A fitted model's guesses for materials that may not exist

Calculations on tetragonal Ag10LaCa (P42/mcm) with ML-DFT-r2SCAN yield an interband contribution to ε_2 at 0.5 eV of 106.
Calculations on orthorhombic MgCuTa (Pmmm) with ML-DFT-r2SCAN yield an interband contribution to ε_2 at 0.5 eV of 53.